1. palladium disulfide (R-3m, no. 166), F_S: ML-r2SCAN+rVV10 with HSE06 band edges (remark: further charges may be stable) (+/0) charge transition level above the VBM 0.68 eV